Estimated by a model fitted to DFT

According to estimated r2SCAN+rVV10, P4/nmm LaOBr(001) on Pbcm CaNb2O4(100) has an ideal work of separation of 0.6 J m⁻².

According to estimated r2SCAN+rVV10, Fm-3m Cu(111) on Ibam Ba2ZnAs2(010) (remark: this method failed a lab check: work of separation) has an ideal work of separation of 1.1 J m⁻².

At the estimated r2SCAN+rVV10 level, MgCN2(01-12) with a TmAu(100) overlayer (remark: this method failed a lab check: work of separation) shows an ideal work of separation of 1.1 J m⁻².

At the estimated r2SCAN+rVV10 level, TmTl(111) with a Be(0001) overlayer shows an ideal work of separation of 2.2 J m⁻².

According to estimated r2SCAN+rVV10, Nb3Se4(10-10) with a RhSi(100) overlayer has an ideal work of separation of 1.6 J m⁻².

At the estimated r2SCAN+rVV10 level, rutile-structured OsO2(110) covered by Ga(010) (remark: this method has passed no lab check, and failed one on pairs that react) shows an ideal work of separation of 2.4 J m⁻².

According to estimated r2SCAN+rVV10, TiAl3(112) with a ZrMo2(110) overlayer has an ideal work of separation of 3.7 J m⁻².

According to estimated r2SCAN+rVV10, CaCrO4(110) with a SiC(111)B [F-43m] overlayer has an ideal work of separation of 1.5 J m⁻².

According to estimated r2SCAN+rVV10, Pnma YF3(010) on P21/c As2Se3(010) has an ideal work of separation of 0.3 J m⁻².

According to estimated r2SCAN+rVV10, YCu5(10-10) with a TiSe2(0001) overlayer has an ideal work of separation of 2 J m⁻².

According to estimated r2SCAN+rVV10, Ti2GaC(10-10) with a HfW2(110) overlayer has an ideal work of separation of 3.8 J m⁻².

At the estimated r2SCAN+rVV10 level, V2B3(010) with a NbO(100) overlayer shows an ideal work of separation of 6.8 J m⁻².